formula, symmetry, functional, static dielectric constant ε_0
K₆ZnO₄, No. 152, ML-r2SCAN, 8.6